Surrogate-model predictions

* alpha-quartz silicon dioxide, substitutional arsenic impurity at the silicon site adjacent to a substitutional hafnium impurity at the silicon site: ML-predicted HSE06 complex binding energy for neutral pair from neutral constituents (positive means attraction) 0.35 eV
* bixbyite scandium(III) oxide, substitutional sulfur impurity at the oxygen site adjacent to a substitutional strontium impurity at the scandium site: ML-predicted HSE06 complex binding energy for (S(O)-Sr(Sc))³⁺ formed from S(O)⁴⁺ + Sr(Sc)¹⁻ (positive means attraction) 1.57 eV